A fitted model's guesses for real and hypothetical materials (not simulated directly).

ML-r2SCAN meta-GGA gives Au1 Na1 O6 Sr2 [Immm] (T = 300 K) a median phonon MFP for thermal transport of 18 nm. ML-r2SCAN+rVV10 predicts that Ag1 Bi1 Cd2 Se4 [I-42m] (T = 300 K) has a median phonon MFP for thermal transport of 6 nm.